{"compound": "β-Ga2O3(100) covered by Mo3S4", "method": "ML-r²SCAN with HSE06 band edges", "remark": "this method failed a lab check", "hole barrier [eV]": 3.42}